Every entry in this file is a machine-learned estimate of what the listed functional would return, not a calculated or measured result. Some random noise has been added.

ML-HSE predicts the binding energy of the complex (neutral defects, isolated defects minus complex) for a nearest-neighbor C(i)–Be(Si) pair in diamond cubic Si (Fd-3m, No. 227) to be 2.48 eV.
The ML-r²SCAN+rVV10 result for the film-substrate work of separation (including relaxation, with the impurity remaining on the surface where it is more stable) of CuAu(101) on ZnF$_{2}$(110) with P at 8.1 atoms per nm² between them (remark: this method failed a lab check: a work of adhesion's change between two substrates) is 0.5 J/m2.
Going by ML-HSE, the binding energy Eb (> 0 is attractive) for neutral defects for the Zr–Ru complex (Zr_i–Ru_Si) in diamond cubic silicon (Fd-3m, #227) should be 1.75 eV.
Density functional theory with ML-HSE puts the binding energy E_b (energy cost of separating the pair) for neutral pair from neutral constituents for a complex of a hafnium substitutional on silicon and a rhenium substitutional on germanium (Hf(Si)–Re(Ge)) in zinc blende SiGe (F-43m, an ordered alloy) at 1.8 eV.
Q: What is the ML-HSE complex binding energy for neutral defects (positive if bound) for a pair made of Cr substituting for Al and Co in an interstitial position in theta-aluminum oxide? A: about 2.21 eV.
With exchange and correlation described by ML-r²SCAN, the dopant segregation energy (best interface site relative to the semiconductor interior, negative if the interface is preferred) for an extra B atom between lattice sites at the interface between Y$_{5}$Ge$_{3}$ (Mn5Si3 type) and Si(100) (remark: an idealized interface) is about -4.1 eV.
The ML-r²SCAN+rVV10 functional places the work of separation for Ru(0001) on NbC(001) with B at 7.8 atoms per nm² trapped beneath the film (remark: this method has passed no lab check, and failed one on pairs that react) at about 4.1 J/m2.
When Zr at an interstitial site in the interfacial region of Zr/Ge(100) (remark: an idealized interface) is treated with ML-r²SCAN, the bulk-to-interface segregation energy is -3.94 eV.
